# Neural-network predictions for possibly hypothetical materials

formula, symmetry, system, theory, remark, (0/-) charge transition level above the VBM [eV]
C3 Y4, I-43d, interstitial C, ML-r²SCAN with HSE06 band edges, further charges may be stable, 0.51
PdGeO4, C2/m, N on O's site, ML-HSE06, further charges may be stable, 2.18
La1 Nb1 O4, I41/a, O-site N, ML-r²SCAN with HSE06 band edges, further charges may be stable, 2.03
Ba1 La2 O5 Pd1, P4/mbm, La-site Hf, ML-r²SCAN with HSE06 band edges, further charges may be stable, 3.15
Ni2CdCaS4, Pmn21, Li on Ca's site, ML-r²SCAN with HSE06 band edges, further charges may be stable, 0.50
Cs5 Fe3 O6, P212121, Cs on the Fe site, ML-r²SCAN with HSE06 band edges, further charges may be stable, 1.57
SnO2, P42/mnm, Al on Sn's site, ML-PBE0, further charges may be stable, 1.26
SrO3, Aea2, interstitial H, ML-HSE06, further charges may be stable, 1.06
Au1 Ga1 Te2, I-42m, Te-site Br, ML-DD-RSH-CAM, further charges may be stable, 1.25
Ga2 S4 Zn1, I-4, S on the Zn site, ML-HSE06, further charges may be stable, 2.14
Sc4In2O9, P-3c1, Sn on In's site, ML-HSE06, further charges may be stable, 4.53
alpha-HfW2O8, -, Hf-site Sr, ML-HSE06, further charges may be stable, 1.38
anti-bixbyite Mg3N2, -, N-site Si, ML-HSE06, further charges may be stable, 2.13
O15 Pb5 Ti1 Zr4, Cm, Pb-site La, ML-r²SCAN with HSE06 band edges, further charges may be stable, 3.79
Ni1 O6 Ta2, P-31m, H at an interstitial site, ML-DD-RSH-CAM, further charges may be stable, 5.32
Ca3In2Si3O12, Ia-3d, H on O's site, ML-DD-RSH-CAM, further charges may be stable, 6.52